compound	symmetry	theory	product of resistivity and electron mean free path along the least favourable axis [×10⁻¹⁶ Ω m²]
Fe2CoNiRh	Cmcm	ML-DFT (r2SCAN)	12.9
MgSc8SbPt	R-3m	ML-DFT (r2SCAN)	36.9
Fe3Cu4In	P4/mmm	ML-DFT (r2SCAN)	13.2
VWZn2	R3m	ML-DFT (r2SCAN)	22.1
Rh4Ni2Si2B	I4/mmm	ML-DFT (r2SCAN)	24.0
BaY3Ag3	Cmcm	ML-DFT (r2SCAN)	38.8
Ca6ScTiAl8In8	Imm2	ML-DFT (r2SCAN)	64
Ca2Co3Ge9	P1	ML-DFT (r2SCAN)	48.4
Sr3In8	P-1	ML-DFT (r2SCAN)	56
La3Ni2Mg	P4/mmm	ML-DFT (r2SCAN)	18.5
Mg10ZnIn4Ga	P63/mmc	ML-DFT (r2SCAN)	20.8
Sn3Ni2Ge4	C2/m	ML-DFT (r2SCAN)	22.6
Ti6In2Ge	P-62m	ML-DFT (r2SCAN)	58
CeAgSb2	P4/nmm	ML-r2SCAN+rVV10	134
Sc2TaS5	P-1	ML-r2SCAN+rVV10	187
Sc3CuDy3Sn2	P-62m	ML-DFT (r2SCAN)	57
Y3V3Bi9W	Aea2	ML-DFT (r2SCAN)	128
Ta6RuAu	P-1	ML-DFT (r2SCAN)	17.7
Ba4Al3Ge12Mo9	P21/m	ML-DFT (r2SCAN)	111
ZrTi4Co	P4/mmm	ML-DFT (r2SCAN)	23.7
Y4GeSb2	R3m	ML-r2SCAN+rVV10	65
Y2IrAg	Pmc21	ML-DFT (r2SCAN)	26.7
Mn6Si4TeSe3	R-3m	ML-DFT (r2SCAN)	214
ScNbAs2	R3m	ML-DFT (r2SCAN)	381
Hf2TiAg	P4/mmm	ML-DFT (r2SCAN)	22.8
Pu3Sn3Se8	R-3m	ML-r2SCAN+rVV10	165
UFeSn	P63/mmc	ML-DFT (r2SCAN)	28.2
Nb4CoPt3	Pmm2	ML-DFT (r2SCAN)	21.5
Y3Pt2Zn9	Immm	ML-DFT (r2SCAN)	25.5
ZrIn14Sn	Amm2	ML-DFT (r2SCAN)	19.4
La3NbC4	Cmmm	ML-DFT (r2SCAN)	30.3
Mg3Si3Zn	Cmmm	ML-DFT (r2SCAN)	32.2